ML estimates for real and hypothetical materials (not simulated directly)

Crystal	Space group	Functional	Result
Ir₆MnZn	No. 123	ML-DFT (r2SCAN)	density of states at the Fermi level 0.92 per eV per atom
LiPt₂Si₂	No. 63	ML-DFT (r2SCAN)	shear wave velocity 2.39 km s⁻¹